Ga(010) on InTaO4(010) (wolframite structure) was studied in ML-r²SCAN+rVV10 with HSE06 band edges, where its ΦBn equals 1.50 eV.
Within ML-r²SCAN+rVV10 with HSE06 band edges, Au(001) on MgGa2O4(001) (spinel structure) is found to have a ΦBn of 2.02 eV.
Within ML-r²SCAN+rVV10 with HSE06 band edges, diamond-type C(001) with a CuPd(110) overlayer is found to have a ΦBn of 4.47 eV.
Within ML-r²SCAN+rVV10 with HSE06 band edges, MoO3(100) with a TiN(001) overlayer is found to have a ΦBn of 0.37 eV.
Within ML-r²SCAN+rVV10 with HSE06 band edges, Os(0001) on PbF2(110) (fluorite structure) is found to have a ΦBn of 2.54 eV.
tetragonal zirconia-type ZrO2(101) with a CuAu(101) overlayer was studied in ML-r²SCAN+rVV10 with HSE06 band edges, where its ΦBn equals 1.83 eV.
Within ML-r²SCAN+rVV10 with HSE06 band edges, Mo(110) on BeAl2O4(101) (olivine structure) is found to have a ΦBn of 4.16 eV.
Within ML-r²SCAN+rVV10 with HSE06 band edges, Sr2TiO4(001) with a Zr(0001) overlayer is found to have a ΦBn of -0.23 eV.
Within ML-r²SCAN+rVV10 with HSE06 band edges, LiAlO2(100) with a NiAl(110) overlayer is found to have a ΦBn of 2.51 eV.
Within ML-r²SCAN+rVV10 with HSE06 band edges, La(111) on Pb-ended PbTiO3(100) (tetragonal perovskite structure) is found to have a ΦBn of 0.57 eV.
LaAlO3(11−20) with an AgMg(110) overlayer was studied in ML-r²SCAN+rVV10 with HSE06 band edges, where its ΦBn equals 1.08 eV.
Pd(111) on Sb2O3(100) (valentinite structure) was studied in ML-r²SCAN+rVV10 with HSE06 band edges, where its ΦBn equals 1.61 eV.
Within ML-r²SCAN+rVV10 with HSE06 band edges, Li3PO4(010) with a Pb(111) overlayer is found to have a ΦBn of 4.40 eV.
Within ML-r²SCAN+rVV10 with HSE06 band edges, zinc blende-type SiC(110) with a CuPd(110) overlayer is found to have a ΦBn of 0.79 eV.
Within ML-r²SCAN+rVV10 with HSE06 band edges, V(110) on BaSO4(001) (baryte structure) is found to have a ΦBn of 2.74 eV.
SrO-terminated SrTiO3(001) with an Au(001) overlayer was studied in ML-r²SCAN+rVV10 with HSE06 band edges, where its ΦBn equals 1.93 eV.
BaO(001) with a Ni(001) overlayer was studied in ML-r²SCAN+rVV10 with HSE06 band edges, where its ΦBn equals 1.14 eV.
YF3(010) with a Sb(0001) overlayer was studied in ML-r²SCAN+rVV10 with HSE06 band edges, where its ΦBn equals 3.97 eV.
Within ML-r²SCAN+rVV10 with HSE06 band edges, Au(001) on SrO(001) (rock salt structure) is found to have a ΦBn of 3.03 eV.
KMgF3(110) with a Cu3Au(111) overlayer was studied in ML-r²SCAN+rVV10 with HSE06 band edges, where its ΦBn equals 3.67 eV.
Within ML-r²SCAN+rVV10 with HSE06 band edges, ScPO4(100) with a Cd(0001) overlayer is found to have a ΦBn of 1.57 eV.
Ti-terminated PbTiO3(100) with an Al3Sc(111) overlayer was studied in ML-r²SCAN+rVV10 with HSE06 band edges, where its ΦBn equals 0.39 eV.
Na2O(110) with a Rh(001) overlayer was studied in ML-r²SCAN+rVV10 with HSE06 band edges, where its ΦBn equals 0.97 eV.
Ta3N5(011) with a V(110) overlayer was studied in ML-r²SCAN+rVV10 with HSE06 band edges, where its ΦBn equals 0.18 eV.